# ML estimates for real and hypothetical materials (not first-principles results)

non-crystalline BZrLaOxNy (B:Zr:La = 42:29:29, O:N = 59:41) by ML-r²SCAN+rVV10 (remark: a learned potential made the glass) → density 4.91 g/cm³
WMn on amorphous HfO2 by ML-r2SCAN (remark: a learned potential made the glass; this method failed a lab check) → effective work function 3.96 eV
Rb3Zr2Ti4Al3O18 (P-1, #2) by ML-r2SCAN → energy of formation -3.21 eV per atom
BaNiO2 (Cmcm, #63), germanium at the oxygen position (Ge_O) by ML-r²SCAN with HSE06 band edges (remark: further charges may be stable) → transition level above valence band (0/-1) 1.42 eV
BaSn(AsO4)2 (C2/m, #12) by ML-HSE06 (remark: without LO-TO splitting) → top optical phonon 960 cm⁻¹
CoV/a-Al2O3 by ML-r2SCAN (remark: a learned potential made the glass) → unrelaxed work of separation 2.25 J/m²
AlTiSe3 (C2/m, #12) by ML-r²SCAN+rVV10 → energy of formation -1.13 eV per atom
non-crystalline BSnSiOxNy (B:Sn:Si = 73:16:11, O:N = 80:20) by ML-r²SCAN+rVV10 (remark: a learned potential made the glass) → density 2.85 g/cm³